amorphous SiO2/HfO2 with an oxide layer of 75% Ti and 25% Mg by ML-r²SCAN (remark: a learned potential made the glass; this method failed a lab check; the HfO2 is largely crystalline) -> threshold voltage shift ΔV_th -0.132 V
Rh3Cr on amorphous ZrO2 with 4.5 O/nm² between them by ML-r²SCAN (remark: a learned potential made the glass) -> work per unit area to separate the interface without relaxation 2.46 J m⁻²
amorphous Si37Mg28In23P12 oxide by ML-r2SCAN+rVV10 (remark: a learned potential made the glass) -> E-modulus 87 GPa
Fm-3m KCl(110) on Pnma Cd2GeAs4(001) by ML-r2SCAN+rVV10 (remark: this method failed a lab check) -> work of separation per unit area 0.31 J m⁻²
Rb3NpF8 in I4/mmm, Np on F's site by ML-HSE06 (remark: further charges may be stable) -> ε(0/-) − E_v 3.87 eV
LiBaCuF6 in P312 by ML-PBEsol+U (remark: without LO-TO splitting) -> top zone-centre optical mode 516 1/cm
hexagonal Ti3ReC4 in P-6m2 by ML-r²SCAN -> estimated band-gap energy 0.00 eV
high-pressure orthorhombic FeP4, substitutional Te impurity at the P site by ML-r2SCAN with HSE06 band edges (remark: further charges may be stable) -> ε(+/0) − E_v 1.83 eV
rhombohedral PdPt3Se8 in R-3m by ML-r2SCAN+rVV10 -> estimated band-gap energy 0.00 eV
orthorhombic Ca5Sb2Se2 in Cmce, calculated at 300 K by ML-r2SCAN+rVV10 -> isotopically pure κ_ph 1.22 W/(m K)
In0.25Al0.75As0.4375P0.5625/Al0.0625Ga0.9375P0.625Sb0.375 heterostructure (substrate: GaAs(001)) by ML-HSE06+SOC (remark: this method failed a lab check) -> valence band offset E_v(In0.25Al0.75As0.4375P0.5625) − E_v(Al0.0625Ga0.9375P0.625Sb0.375) -0.91 eV
hexagonal NaAgZn4Bi2O8 in P63/mmc by ML-r²SCAN -> ΔH_f -1.35 eV atom⁻¹
trigonal Mg3SiAl5(0001) surface in P31m by ML-RPBE -> RPBE adsorption energy of CO -0.44 eV
TaCr2 on ZnO (0001) by ML-r2SCAN with HSE06 band edges (remark: this method failed a lab check) -> Schottky barrier Φ_n -0.60 eV
rhombohedral Y2Ru3Al in R-3m, neutral Y vacancy, μ_Y at the Y-rich limit by ML-r²SCAN -> formation energy E_f 3.26 eV
Sr2HfUIn2S10 in Cm by ML-r2SCAN+rVV10 -> hole mass 2.32 m0
orthorhombic ZrTi2Co7AuN17 in Pnma by ML-r²SCAN -> modulus of rigidity (G) 113 GPa
Ag3Au2Ga9 in P4/m by ML-r²SCAN -> plasma energy ħω_p 5.90 eV
rhombohedral Au2Ge3S6 in R3m by ML-r2SCAN+rVV10 (remark: without LO-TO splitting) -> top zone-centre optical mode 416 1/cm
GaAs/CdxMg1−xS (x = 0.3125) heterostructure (substrate: GaAs(001)) by ML-HSE06+SOC (remark: this method failed a lab check) -> conduction band offset E_c(Cd0.3125Mg0.6875S) − E_c(GaAs) 0.09 eV
Y (10-10)/ML PtSe2 junction by ML-r2SCAN+rVV10 with HSE06 band edges (remark: this method failed a lab check) -> Schottky barrier Φ_n 1.47 eV
Sb (0001)/FeB-type TiSi (210) by ML-r2SCAN+rVV10 (remark: this method failed a lab check) -> interface separation energy 0.86 J m⁻²
monoclinic ZnCoF5 in C2/c by ML-r2SCAN+U (remark: without LO-TO splitting) -> top zone-centre optical mode 621 1/cm
monoclinic Rb5ClF4 in C2/m by ML-r2SCAN+rVV10 -> m_e* 0.50 m0
Hf (0001)/Zr-terminated orthorhombic perovskite-type CaZrO3 (010) by ML-r2SCAN+rVV10 with HSE06 band edges -> Schottky barrier Φ_n 1.33 eV
Rb3SeF in Pm-3m, (100) surface by ML-r2SCAN+rVV10 -> ionization potential 2.54 eV
orthorhombic Sc2In5NiPt4(100) surface in Pmma by ML-RPBE -> E_ad of O using RPBE -0.96 eV
SnAu4Zn6 in P-6m2, (21-31) surface by ML-r²SCAN -> surface formation energy 0.78 J m⁻²
orthorhombic NaFe3Sb4O11(001) surface in Pma2, from the bulk band edges by ML-r²SCAN -> ionization potential 4.97 eV
Cd3ZnTe4 in P-43m, Li on Zn's site by ML-DD-RSH-CAM (remark: further charges may be stable) -> ε(0/-) − E_v 0.06 eV
rhombohedral Cd(OH)F in R-3m by ML-r2SCAN+rVV10 -> B_0 61 GPa
TaO2 (100) [P42/mnm] on top of SrSnO3 (010) [Pnma] by ML-r2SCAN+rVV10 (remark: this method failed a lab check) -> work of separation per unit area 2.14 J m⁻²